Compound & Space group & Case & Method & Remark & (+1/0) donor level above the valence band [eV] \\
\hline
cubic MgSe & Fm3̄m & Sm dopant on a Mg site & ML-r2SCAN with HSE06 band edges & further charges may be stable; 4f levels left out & 2.59 \\
triclinic K₅Li₃Mo₄O₁₆ & P1 & Li self-interstitial & ML-r2SCAN with HSE06 band edges & further charges may be stable & 4.63 \\
monoclinic Hf₃O₃N₂ & Cm & O on the N site & ML-DD-RSH-CAM & further charges may be stable & 4.93 \\
tetragonal TiO₂ & P4₂/mnm & Ge dopant on a Ti site & ML-r2SCAN with HSE06 band edges & further charges may be stable & 0.24 \\
cubic ZnSe & F4̄3m & Zn self-interstitial & ML-DD-RSH-CAM & further charges may be stable & 2.61 \\
rhombohedral ZnInPS & R3m & Pd dopant on an In site & ML-DD-RSH-CAM & further charges may be stable & 0.35 \\
Na3Er2IrS6 & C2/m & interstitial Er & ML-r2SCAN+rVV10 with HSE06 band edges & further charges may be stable; 4f levels left out & 1.85 \\
orthorhombic YVO₄ & Cmcm & Mn dopant on an Y site & ML-r2SCAN with HSE06 band edges & further charges may be stable & 1.79 \\
monoclinic Sc₂Se₃ & C2/m & Zr dopant on a Sc site & ML-HSE06 & further charges may be stable & 1.36 \\
monoclinic Sr₂BiAlO₆ & P2₁/c & Si dopant on a Bi site & ML-r2SCAN with HSE06 band edges & further charges may be stable & 0.98 \\
NiO2 & P-3m1 & F on O's site & ML-r2SCAN with HSE06 band edges & further charges may be stable & 1.37 \\
monoclinic Cs₂W₂O₇ & Cc & Nb dopant on a W site & ML-DD-RSH-CAM & further charges may be stable & 2.18 \\